As1 Ir1 S1 [No. 61], As-site vacancy by ML-HSE06 (remark: further charges may be stable) => transition level above valence band (+1/0) 0.9 eV
Ba3In5 [Cmcm] by ML-r2SCAN => estimated band gap 0.0 eV
Bi3 Cu1 S5 [No. 12], F substituting for S by ML-r2SCAN+rVV10 with HSE06 band edges (remark: further charges may be stable) => transition level above valence band (+1/0) 0.9 eV
CaCuGa3 [I-4m2], (101) surface by an ML model of the study of adsorption in HSE06+D4 (starting from r2SCAN's structures) => adsorption energy of S by HSE06+D4 -2.0 eV